## Ga$_{3}$BP$_{4}$(100) slab (space group No. 215), from the bulk band edges
ML-DFT-HSE06 results
ionization energy: 5.2 eV

## BaSr(O$_{2}$)$_{2}$(010) slab (space group No. 12), from the bulk band edges
ML-DFT-r2SCAN results
ionization energy: 3.8 eV

## Y$_{2}$LaCrS$_{6}$(021) slab (space group No. 5), from the bulk band edges
ML-DFT-r2SCAN results
ionization energy: 5.9 eV

## gadolinium oxyorthosilicate(10-1) slab (space group No. 2), from the bulk band edges
ML-DFT-r2SCAN results
ionization energy: 6.6 eV

## TiSiSn$_{3}$Ge$_{3}$O$_{16}$(20-1) slab (space group No. 8), from the bulk band edges
ML-DFT-HSE06 results
ionization energy: 9.2 eV

## FrBi2Cl7 (space group P-1), (111) surface, from the bulk band edges
ML-DFT-HSE06 results
ionization energy: 7.6 eV

## AuInTe$_{2}$(111) slab (space group No. 60), from the bulk band edges
ML-DFT-HSE06 results
ionization energy: 5.5 eV

## Ca2Cd3SeO4 (space group I-4m2), (001) surface, from the bulk band edges
ML-r2SCAN+rVV10 results
ionization energy: 5.6 eV

## Rb$_{10}$Mn$_{2}$Pb$_{3}$O$_{10}$(001) slab (space group No. 2), from the bulk band edges
ML-DFT-r2SCAN results
ionization energy: 2.0 eV

## Sc$_{2}$HfO$_{5}$(010) slab (space group No. 36), from the bulk band edges
ML-DFT-HSE06 results
ionization energy: 8.5 eV

## Rb$_{2}$FeSi$_{3}$O$_{9}$(010) slab (space group No. 2), from the bulk band edges
ML-DFT-HSE06 results
ionization energy: 6.0 eV

## yttrium(III) oxide(112) slab (space group No. 2), from the bulk band edges
ML-DFT-r2SCAN results
ionization energy: 6.1 eV